Approximate values from a learned model.

C$_{14}$H$_{19}$Sr$_{3}$O$_{3}$ in P-1
functional: ML-r2SCAN+rVV10
DOS effective mass m$_{d}$* of the conduction band: 7 m₀

Rb2ZrTe3 in P21/c
functional: ML-r2SCAN+rVV10
DOS effective mass m$_{d}$* of the conduction band: 1.8 m₀

SrY$_{2}$S$_{2}$F$_{4}$ in I4/mmm
functional: ML-DFT-r2SCAN
DOS effective mass m$_{d}$* of the conduction band: 0.7 m₀

Ra$_{2}$HgZnF$_{8}$ in P2/m
functional: ML-DFT-r2SCAN
DOS effective mass m$_{d}$* of the conduction band: 0.8 m₀

Sr$_{2}$TiCu$_{6}$TePb$_{3}$O$_{18}$ in P2$_{1}$/c
functional: ML-r2SCAN+U
DOS effective mass m$_{d}$* of the conduction band: 4 m₀

AgPr2(SO4)2F3 in #15
functional: ML-DFT-r2SCAN
DOS effective mass m$_{d}$* of the conduction band: 1.6 m₀

Rb$_{2}$Ba$_{3}$CaAl$_{12}$O$_{23}$ in C222$_{1}$
functional: ML-DFT-r2SCAN
DOS effective mass m$_{d}$* of the conduction band: 0.4 m₀

NaWO3 in R-3
functional: ML-DFT-r2SCAN
DOS effective mass m$_{d}$* of the conduction band: 10 m₀